Learned estimates of DFT results for materials that may not exist (not first-principles results):

| compound | space group | functional | predicted electronic band gap [eV] |
|---|---|---|---|
| tetragonal Si2Zn5Zr3 | P4/mbm | ML-r²SCAN | 0.00 |